These calculated values have been blurred a little, so none is exact

With approximate HSE06 hybrid DFT, we obtain for the (Nb_Hf–Mg_Hf) defect complex in monoclinic hafnium oxide in P2_1/c an E_bind for n-type limit, E_F = E_c (positive if bound) of -0.04 eV.
Calculations on the (Ga_Hf–Al_Hf) defect complex in HZO (HfZrO4) in Pc (ordered alloy structure) with approximate HSE06 hybrid DFT (remark: the host may rearrange around Al_Hf–Ga_Hf(0)) yield a (0/2−) CTL above the VBM of 1.89 eV.